Rough figures, taken from calculations and perturbed at random.

With exchange and correlation described by approximate r2SCAN with hybrid band edges, the electron barrier for Y0.8B0.2O1.5 deposited on 4H-SiC (remark: a learned potential made the glass; this method failed a lab check: barrier for electrons) is about 0.22 eV.
For the electron barrier for LuIr2(100) on top of monoclinic HZO(001) [ferroelectric hafnia (100)] (remark: this method failed a lab check: a barrier's change between two metals on one substrate), the approximate r2SCAN+rVV10 with HSE06 band edges value is 1.41 eV.
When body-centered cubic tungsten(110) on top of yttrium disilicate (010) (remark: this method failed a lab check: a barrier's change between two metals on one substrate) is treated with approximate r2SCAN+rVV10 with HSE06 band edges, the electron barrier is 2.04 eV.
This section concerns Nb5Te4 on β-Ga2O3(001) (remark: this method failed its lab check), whose electron barrier in approximate r2SCAN with HSE06 band edges is 0.1 eV.
Note that the approximate r2SCAN with HSE06 band edges electron barrier for trimolybdenum silicide/silicon(100), with Sn segregated at the interface (remark: this method failed its lab check) is 0.1 eV.
Turning to Pnnm CuSe2(101) on R3c Ag3AsS3(11-20) (remark: this method failed a lab check: a barrier's change between two metals on one substrate), the approximate r2SCAN+rVV10 with HSE06 band edges electron barrier amounts to 1.30 eV.
Applied to Pt3Sn(111) in contact with TiO2-terminated cubic perovskite-structured strontium titanate (001), approximate r2SCAN+rVV10 with HSE06 band edges gives the electron barrier as about 0.59 eV.
Approximate r2SCAN+rVV10 with HSE06 band edges predicts the electron barrier for nickel monoaluminide (110) in contact with zirconia(−111) (baddeleyite type) to be about 1.21 eV.
The electron barrier that approximate r2SCAN with HSE06 band edges assigns to PdCu/InGaP2(001) (remark: this method failed its lab check) is 0.9 eV.
Next is 1L-PtSe2 on an iridium ditelluride electrode (remark: this method failed a lab check: a barrier's change between two contacts, against spectra), where approximate r2SCAN+rVV10 with HSE06 band edges puts the electron barrier at about 0.6 eV.
For ScZn on SiGe(110) (remark: this method failed its lab check), we find the approximate r2SCAN with HSE06 band edges electron barrier to be about 0.37 eV.
The approximate r2SCAN with HSE06 band edges data give the electron barrier for beryllium/aluminum arsenide (110) (remark: this method failed a lab check: a barrier's change between two contacts on one III–V crystal; this method failed a lab check: a barrier's change between two nitrides or other such compounds on Si or Ge) as 0.8 eV.
System: Hf5Si3/silicon(111), with Sb segregated at the interface (remark: this method failed its lab check); functional: approximate r2SCAN with HSE06 band edges; electron barrier: about 0.4 eV.
For CuZn(110) in contact with zirconia(110) (polar orthorhombic hafnia type), the electron barrier expected from approximate r2SCAN+rVV10 with HSE06 band edges is 2.1 eV.
This section concerns LaGa2 on 4H-SiC(000-1) (remark: this method failed its lab check), whose electron barrier in approximate r2SCAN with HSE06 band edges is 2.21 eV.
This section concerns 1L-GaTe on a copper(111) electrode (remark: this method failed a lab check: a barrier's change between two contacts, against spectra), whose electron barrier in approximate r2SCAN+rVV10 with HSE06 band edges is 0.73 eV.
Applied to VNi2Ga on AlN(000-1) (remark: this method failed its lab check), approximate r2SCAN with HSE06 band edges gives the electron barrier as about 2.18 eV.
